Surrogate-model predictions

Formula  Theory  Work of separation [J/m²]
SrBiO₃(010)/Mg₃NF₃(100)  surrogate r²SCAN+rVV10  1
Rb₂PtS₂(011)/silver copper sulfide (010)  surrogate r²SCAN+rVV10  0.36